Estimates, from a fitted model

ML-estimated enthalpy of formation [eV per atom]
PrFeS3 = -1.51
Pnma MnBi3 = -0.04
Fe1.96Pr0.04Se2O7 = -1.28
KZnCl3 = -1.82
HgH2 = 0.26
Cs3MgF5 = -3.27
BeSeO4 = -1.54
Ca4Pb3 = -0.61
RuNi3 = 0.05
CoPt5 = -0.04
Sr3Sc4O9 = -3.64
Pr3Al8Cu18Sn9 = -0.29
Al3Sr5F19 = -4.12
Ag2MgF4 = -2.27
SePt = -0.32
Cc CuH6SeS7 = -0.17
Mo1.6Rh0.4 = -0.01
CoTe = -0.20
AgBi = 0.03
Fd-3m Zn2Cd = -0.01
BeRh2I8 = -0.40
Sm2Ge2O7 = -2.91
Ru12O29 = -0.98
MnIr3S7 = -0.58
Zn0.1395Fe0.7905O = -1.56
SnS0.85O0.15 = -0.61
Cc Cs2S3Si = -1.38
Ge3Cd = 0.09
Li2Eu1.45V0.1Ta2.9O10 = -3.10
GaF2 = -2.61
Zr0.8Sc0.2O1.9009 = -3.80
In6NiO10 = -1.83